Rb4BrCl3 in P1 by ML-r2SCAN+rVV10 → formation energy from the elements -2.19 eV atom⁻¹
Th2Ni2Hg in P4/mbm, neutral Th vacancy, Th-rich by ML-r²SCAN → E_form 3.08 eV
melt-quenched amorphous GeSbTeSeS (atomic ratio Ge:Sb:Te:Se:S = 12:13:34:6:35) by an ML model of a learned potential → volumetric mass density 4.40 g/cm^3
amorphous Ni51K26Al23 oxide by ML-r²SCAN (remark: a learned potential made the glass) → static k value 9.1
a-Ba₂B₂O₅/GaN insulator-semiconductor interface by ML-r2SCAN with hybrid band edges (remark: a learned potential made the glass; this method failed a lab check) → CBO (barrier for electrons) 1.99 eV
Sn₂Al₃ intermetallic in Fdd2 by ML-r2SCAN+rVV10 → shear modulus of elasticity 18.5 GPa
sodium tantalum tungsten oxide (NaTaWO₆) in Pnma, (210)-oriented surface, from the bulk band edges by ML-r2SCAN+U → VBM depth below vacuum 8.07 eV
Sb4Te2S in R-3m by ML-r2SCAN+rVV10 → formation energy from the elements -0.13 eV atom⁻¹
GeSeTe in I2₁2₁2₁ by ML-r²SCAN → shear modulus of elasticity 11.6 GPa
BaGa12O19 in P63/mmc by ML-r²SCAN → incompressibility 191 GPa
Fr₆Fe₃(PO₄)₄ in I4̄3d by ML-r2SCAN+U, with HSE06's ε∞ → static dielectric constant κ 8.7
LuMg₄B₅O₁₃ in Pnma by ML-r²SCAN → average lattice thermal conductivity κL at 300 K without isotope scattering (Boltzmann transport equation, r2SCAN) 4.7 W/(m·K)
In0.125Ga0.875As0.1875Sb0.8125/In0.375Al0.625As0.875Sb0.125 on GaSb(001) by ML-HSE06+SOC (remark: this method failed a lab check) → conduction-band edge of In₀.₃₇₅Al₀.₆₂₅As₀.₈₇₅Sb₀.₁₂₅ above that of In₀.₁₂₅Ga₀.₈₇₅As₀.₁₈₇₅Sb₀.₈₁₂₅ 0.11 eV
In0.125Ga0.875Sb/Al0.8125Ga0.1875Sb on InAs(110) by ML-HSE06+SOC (remark: this method failed a lab check) → valence-band edge of In₀.₁₂₅Ga₀.₈₇₅Sb above that of Al₀.₈₁₂₅Ga₀.₁₈₇₅Sb 0.40 eV
MgAl2SiN4 in I-42m, interstitial Ga by an ML model of the study of a defect (r2SCAN, against HSE06's band edges) (remark: further charges may be stable) → formation energy of the defect with the Fermi level at mid-gap, under growth conditions that favour it 5.81 eV
Hf₂Mo₇PdPt₁₇ intermetallic in I4mm by ML-r²SCAN → ħω_p 3.40 eV
CuSiB₆(010) in Cmce, from the bulk band edges by ML-HSE → VBM depth below vacuum 5.92 eV
barium tin chromium oxide (Ba₂SnCrO₆) in I4/mmm by ML-r2SCAN+U → average electron effective mass 3.5 m₀
Tl₂Ti₂GeMoO₁₀ in Pna2₁ by ML-r2SCAN+U (remark: without LO-TO splitting) → ω_max(Γ) 973 cm-1
CaNiGe3 in I4mm, (100) surface by ML-RPBE → adsorption energy of atomic carbon at the GGA-RPBE level 3.28 eV
Cr in P6/mmm, dilute Si solute by ML-r²SCAN → impurity solution energy relative to its pure element -0.69 eV
monolayer α-In₂Se₃ (octahedral In down) in contact with Td-MoTe₂ by ML-r2SCAN+rVV10 with HSE06 band edges (remark: this method failed a lab check) → ΦBn -0.18 eV
melt-quenched amorphous Ge₁₉.₇Ta₉.₄Y₃.₂O₆₇.₇ by ML-r²SCAN (remark: a learned potential made the glass) → per-atom formation energy -2.51 eV atom⁻¹
CaBi₂P₂O₉(310) in I4/mmm by ML-r²SCAN → surface energy γ 0.64 J/m2